Learned estimates of DFT results:

ML-r²SCAN+rVV10 run on Fm-3m CeO2(110) on I4/mcm W5Si3(110) (remark: this method failed a lab check) finished: ideal work of separation = 2.71 J/m2
ML-r²SCAN+rVV10 run on antifluorite Be2C (111) covered by tetragonal HfH2 (112) (remark: this method failed a lab check) finished: ideal work of separation = 1.56 J/m2
ML-r²SCAN+rVV10 run on monoclinic Zn2V2O7 (021) covered by cubic LiCl (100) (remark: this method failed a lab check) finished: ideal work of separation = 0.47 J/m2
ML-r²SCAN+rVV10 run on cubic CdTe (110) covered by tetragonal Nb21S8 (110) (remark: this method failed a lab check) finished: ideal work of separation = 1.92 J/m2
ML-r²SCAN+rVV10 run on rhombohedral AlF3 (01-12) covered by A15 Nb3Te (100), coincidence cell 2 (remark: this method failed a lab check) finished: ideal work of separation = 0.77 J/m2
ML-r²SCAN+rVV10 run on R-3m CdCN2(01-12) on Pm-3m TbHg(110), fit 2 (remark: this method failed a lab check) finished: ideal work of separation = 1.83 J/m2
ML-r²SCAN+rVV10 run on P63/mmc InSe(0001) on Cmcm Fe3Al2Si4(010) (remark: this method failed a lab check) finished: ideal work of separation = 1.04 J/m2
ML-r²SCAN+rVV10 run on monoclinic Ag2SiS3 (001) covered by trigonal SrGeTeO6 (0001) (remark: this method failed a lab check) finished: ideal work of separation = 0.65 J/m2